At the ML-r2SCAN level, largely disordered AgRe on amorphous ZrO2 with 2 O/nm² between them (remark: a learned potential made the glass; this method failed a lab check) shows an effective work function of 4.37 eV.

At the ML-r2SCAN level, Rh3Ga on an a-Al2O3 substrate (remark: a learned potential made the glass; this method failed a lab check) shows an effective work function of 4.63 eV.

According to ML-r2SCAN, W3Cu on an a-Al2O3 substrate (remark: a learned potential made the glass; this method failed a lab check) has an effective work function of 4.07 eV.

At the ML-r2SCAN level, YZr on an a-Al2O3 substrate (remark: a learned potential made the glass; this method failed a lab check) shows an effective work function of 3.44 eV.

At the ML-r2SCAN level, crystalline Mg3AlN4 on an a-HfSiO4 substrate, with 4.5 interfacial O atoms per nm² (remark: a learned potential made the glass; this method failed a lab check) shows an effective work function of 4.28 eV.

According to ML-r2SCAN, crystalline Ti3AlN4 on amorphous HfO2 with 4.5 O/nm² between them (remark: a learned potential made the glass; this method failed a lab check) has an effective work function of 4.84 eV.

At the ML-r2SCAN level, crystalline TiIrC2 on an a-ZrO2 substrate (remark: a learned potential made the glass; this method failed a lab check) shows an effective work function of 4.44 eV.

According to ML-r2SCAN, crystalline WC on an a-SiO2 substrate (remark: a learned potential made the glass; this method failed a lab check) has an effective work function of 4.24 eV.